These calculated values have been blurred a little, so none is exact

At the approximate HSE06 level, P_{C}–Mg_{Si} in 4H-silicon carbide shows a (2+/+) double donor level below the conduction band of 2.9 eV.
According to approximate HSE06, W_{Hf}–Si_{Hf} in monoclinic hafnium oxide in P2_1/c has a (0/−) acceptor level below the conduction band of 0.83 eV.
At the approximate HSE06 level, V_{N}–Hf_{Al} in aluminum nitride shows a (3+/2+) triple donor level below the conduction band of 4.68 eV.
According to approximate HSE06, V_{O}–F_{O} in hexagonal lanthanum oxide in P-3m1 has a (3+/2+) triple donor level below the conduction band of 1.76 eV.
According to approximate HSE06, O_{N}–O_{N} in beta-silicon nitride has a (2+/0) transition level below the conduction band of 3.2 eV.
At the approximate HSE06 level, As on B's site next to C on As's site in cubic BAs in F-43m (remark: As_B–C_As(0) can rearrange into a lower defect; As_B–C_As can rearrange into a lower defect) shows a (0/−) acceptor level below the conduction band of -0.31 eV.
According to approximate HSE06, P_{N}–Be_{Ga} in gallium nitride (remark: Be_Ga–P_N can rearrange into a lower defect) has a (0/−) acceptor level below the conduction band of 2.13 eV.
According to approximate HSE06, Cl on O's site next to Nb on Zr's site in monoclinic ZrO2 in P21/c has a (2+/+) double donor level below the conduction band of 1.98 eV.